compound  symmetry  theory  atomization energy per atom with SOC [eV/atom]
La5IrSb2  Pnma  ML-r2SCAN+rVV10  5.20
strontium bismuth hafnium oxide SrBi2HfO6  R3, no. 146  ML-DFT (r2SCAN)  5.08
Y-Ga-Sn compound Y4GaSn  P4/mmm, no. 123  ML-DFT (r2SCAN)  4.22
HfSeNi2  R-3m, no. 166  ML-DFT (r2SCAN)  5.02
V12SGa3  P4mm, no. 99  ML-DFT (r2SCAN)  4.48
Ba2AlAgGe3Pt11  P4/mmm, no. 123  ML-DFT (r2SCAN)  4.95
lanthanum iridium sulfide La4IrS3  I4/mmm, no. 139  ML-r2SCAN+rVV10  6.03
niobium vanadium oxide NbVO5  Cmc21, no. 36  ML-DFT (r2SCAN)  6.26
Zr-Ti-Ga compound Zr3Ti2Ga3  P63/mcm, no. 193  ML-DFT (r2SCAN)  4.92
potassium lead zinc fluoride K3PbZn2F9  P-3m1, no. 164  ML-DFT (r2SCAN)  3.74
SnICl  Pnma  ML-r2SCAN+rVV10  2.72
Pt-Ta-Ag compound Pt3Ta2Ag  P-3m1, no. 164  ML-DFT (r2SCAN)  6.08
Zr-Zn-Ir-Rh compound Zr24Zn20Ir3Rh  C2/c, no. 15  ML-DFT (r2SCAN)  4.36
Al3Si3Ni4Pd7  Imm2, no. 44  ML-DFT (r2SCAN)  4.82
Ba4Bi4Se11  Pnnm  ML-r2SCAN+rVV10  3.64
sodium cadmium plutonium oxide Na3Cd2PuO6  I-4, no. 82  ML-DFT (r2SCAN)  4.06
Ga-Pt compound GaPt3  Pm-3m, no. 221  ML-DFT (r2SCAN)  4.99
barium aluminum silicide Ba2AlSi2  Ibam, no. 72  ML-r2SCAN+rVV10  3.97
platinum strontium antimonide PtSrSb  Pbca, no. 61  ML-DFT (r2SCAN)  4.21
SbRhSe  P213, no. 198  ML-DFT (r2SCAN)  4.02
Ca2AsI  R-3m  ML-r2SCAN+rVV10  3.81
rubidium copper scandium sulfide RbCuScS3  Cmcm, no. 63  ML-DFT (r2SCAN)  4.34
RbSbF6  P21/c, no. 14  ML-DFT (r2SCAN)  3.84
Zr3NbSi8  R-3m  ML-r2SCAN+rVV10  5.76
Nb-V-Cu-Au compound NbVCu6Au24  C2/m, no. 12  ML-DFT (r2SCAN)  3.82
Sc-Bi compound Sc5Bi4  I4/m, no. 87  ML-r2SCAN+rVV10  3.89
CaAu2Zn3  P6/mmm  ML-DFT (r2SCAN)  2.75
sodium silver gold telluride NaAgAuTe2  Pccm, no. 49  ML-r2SCAN+rVV10  2.87
YZrO2N  R3m  ML-DFT (r2SCAN)  7.11
La2ZnIrB2N2  P-4m2  ML-DFT (r2SCAN)  5.84
tantalum silver silicide TaAgSi2  P4/mmm, no. 123  ML-DFT (r2SCAN)  5.06
MgCoIO6  P312, no. 149  ML-DFT (r2SCAN)  3.92